# Estimates from a network trained on simulations for possibly hypothetical materials

* LaAgZn (space group #12): ML-DFT-r2SCAN interband ε2 (0.75 eV) 61
* LaNbB3 (space group #11): ML-DFT-r2SCAN interband ε2 (0.75 eV) 41
* ScPd2Ga7 (space group I4/mmm): ML-DFT-r2SCAN interband ε2 (0.75 eV) 44
* Y2CaZrAs4 (space group #10): ML-DFT-r2SCAN interband ε2 (0.75 eV) 4.1